a-SiLaOxNy (Si:La = 83:17, O:N = 28:72) by ML-r2SCAN+rVV10 (remark: a learned potential made the glass) => tensile modulus 161 GPa
a-Ti₀.₃₉Nb₀.₃Al₀.₂₇Ta₀.₀₄O₂.₀₃₅ by ML-r2SCAN+rVV10 (remark: a learned potential made the glass) => tensile modulus 109 GPa
a-SiZrOxNy (Si:Zr = 88:12, O:N = 95:5) by ML-r2SCAN+rVV10 (remark: a learned potential made the glass) => tensile modulus 74 GPa
a-Ta₀.₅₇Ba₀.₃₄Ga₀.₀₉O₁.₉ by ML-r2SCAN+rVV10 (remark: a learned potential made the glass) => tensile modulus 63 GPa
a-Sn₀.₇₂In₀.₂Na₀.₀₈O₁.₇₈ by ML-r2SCAN+rVV10 (remark: a learned potential made the glass) => tensile modulus 117 GPa
amorphous Ti75Co21Fe4 by ML-DFT-r2SCAN (remark: a learned potential made the glass; the modulus is about 15% above a fully relaxed glass's) => tensile modulus 98 GPa
a-C-H (12 at.% H, balance C, mass density 2.406 g cm⁻³) by ML-r2SCAN+rVV10 (remark: a learned potential made the glass) => tensile modulus 329 GPa
a-Sn₀.₀₉Ge₀.₂₈Te₀.₃Se₀.₃₃ by ML-r2SCAN+rVV10 (remark: a learned potential made the glass) => tensile modulus 21.9 GPa
a-In₀.₃₈Sn₀.₃Zn₀.₁₉Al₀.₁₃O₁.₅₅₅ by ML-r2SCAN+rVV10 (remark: a learned potential made the glass) => tensile modulus 116 GPa
a-C-H (8 at.% H, balance C, mass density 2.445 g cm⁻³) by ML-r2SCAN+rVV10 (remark: a learned potential made the glass) => tensile modulus 340 GPa
amorphous N50Si40H10 at 2.869 g/cm³ by ML-r2SCAN+rVV10 (remark: a learned potential made the glass) => tensile modulus 240 GPa
a-Ta₀.₇₅Si₀.₁₆Hf₀.₀₉O₂.₃₇₅ by ML-r2SCAN+rVV10 (remark: a learned potential made the glass) => tensile modulus 89 GPa
amorphous Al65H11N14C10 at 2.339 g/cm³ by ML-r2SCAN+rVV10 (remark: a learned potential made the glass) => tensile modulus 139 GPa
amorphous Co65Hf35 oxide by ML-r2SCAN+rVV10 (remark: a learned potential made the glass) => tensile modulus 121 GPa
amorphous Ge27Se24S44Te5 by ML-r2SCAN+rVV10 (remark: a learned potential made the glass) => tensile modulus 13.7 GPa
amorphous Al56In34P10 oxide by ML-r2SCAN+rVV10 (remark: a learned potential made the glass) => tensile modulus 118 GPa